ML estimates for known or invented materials (not first-principles results):

SrAg9Zn2 in I41/amd
functional: ML-DFT-r2SCAN
predicted band gap: 0.0 eV